Rough figures, taken from calculations and perturbed at random

compound & space group & system & theory & remark & result \\
\hline
4H-carborundum & - & Be at the Si position neighboring Ti at the Si position (Be$_{\mathrm{Si}}$–Ti$_{\mathrm{Si}}$) & approximate HSE06 & - & binding energy (Fermi energy at the valence band edge, positive = bound) 0.43 eV \\
monoclinic HfO2 & P21/c & La on Hf's site next to Lu on Hf's site & approximate HSE06 & the host may rearrange around La_Hf–Lu_Hf(+2); the host may rearrange around La_Hf(+1) & binding energy (La$_{\mathrm{Hf}}^{•}$ + Lu$_{\mathrm{Hf}}^{•}$ → (La$_{\mathrm{Hf}}$-Lu$_{\mathrm{Hf}}$)$^{••}$, positive = bound) 1.2 eV \\
β-Ga2O3 & C2/m & Mg on Ga's site next to Si on Ga's site & approximate HSE06 & - & binding energy (neutral defects, positive = bound) 4.01 eV \\
wurtzite AlN & P63mc & Mg on Al's site next to a vacancy of N & approximate HSE06 & - & binding energy (neutral defects, positive = bound) 4.29 eV \\
α-quartz silicon dioxide & No. 154 & Sn at the Si position neighboring an O self-interstitial (Sn$_{\mathrm{Si}}$–O$_{\mathrm{i}}$) & approximate HSE06 & - & binding energy (neutral defects, positive = bound) 0.04 eV \\
α-gallium(III) nitride & - & Ca at the Ga position neighboring Zn at the Ga position (Ca$_{\mathrm{Ga}}$–Zn$_{\mathrm{Ga}}$) & approximate HSE06 & - & binding energy (neutral defects, positive = bound) -0.02 eV \\